# Machine-learning estimates for possibly hypothetical materials (not simulated directly)

ML-r²SCAN+U gives Ti2In6Fe6Bi2O27 (space group R-3m) an isochoric specific heat capacity (298 K) of 0.428 J g⁻¹ K⁻¹.

ML-r²SCAN+rVV10 predicts that Ti3Se2S2O2 (space group P3m1, #156) has an isochoric specific heat capacity (298 K) of 0.490 J g⁻¹ K⁻¹.

ML-r²SCAN+rVV10 gives Sr5I5Br3Cl2 (space group P4/nmm) an isochoric specific heat capacity (298 K) of 0.263 J g⁻¹ K⁻¹.

ML-r²SCAN predicts that Zn3O(SO4)2 (space group P21/m, #11) has an isochoric specific heat capacity (298 K) of 0.579 J g⁻¹ K⁻¹.

ML-r²SCAN gives Ac2O3 (space group C2/m, #12) an isochoric specific heat capacity (298 K) of 0.224 J g⁻¹ K⁻¹.

ML-r²SCAN gives Y2As4O9 (space group P-1) an isochoric specific heat capacity (298 K) of 0.464 J g⁻¹ K⁻¹.

ML-r²SCAN predicts that MgMoGa2N4 (space group I-4, #82) has an isochoric specific heat capacity (298 K) of 0.454 J g⁻¹ K⁻¹.

ML-r²SCAN+U predicts that RbFe2MoF10 (space group I4/mcm, #140) has an isochoric specific heat capacity (298 K) of 0.613 J g⁻¹ K⁻¹.